Surrogate-model predictions

Crystal; Symmetry; Case; Functional; Result
wurtzite AlN; P63mc; As_Al substitutional defect with the Hf-on-Al substitution as its nearest neighbour; ML-HSE06; binding energy of the neutral pair 1.14 eV
diamond cubic Si; Fd-3m; Cu interstitial paired with Cr at an interstitial site at nearest-neighbour distance; estimated HSE06; pair binding energy for a Fermi level at mid-gap 0.12 eV
A-type La2O3; -; C on La's site next to interstitial N; ML-estimated HSE06; energy lowering upon pairing, C_La(+1) + N_i(+5) → C_La–N_i(+6) 1.69 eV
polar orthorhombic HfO2; -; substitutional Li on the Hf sublattice paired with an extra, interstitial Na atom; estimated HSE06; binding energy (attraction positive) for Li_Hf(+1) + Na_i(+1) → Li_Hf–Na_i(+2) 0.69 eV
α-GaN; -; first-neighbour pair formed by the Sc-on-Ga substitution and Cu at a site normally held by Ga; estimated HSE06; stabilization energy of the pair in Cu_Ga(0) + Sc_Ga(0) → Cu_Ga–Sc_Ga(0) 0.08 eV
α-quartz SiO2; -; K on Si's site next to Zn on Si's site; ML-predicted HSE06; binding energy of the -1 complex 2.67 eV